Rough figures, taken from calculations and perturbed at random

Calculations on a S substitutional on C next to a Mg substitutional on Si in 4H-SiC with approximate HSE06 hybrid DFT yield a trap level Et − Ev (+1/0) of 0.14 eV.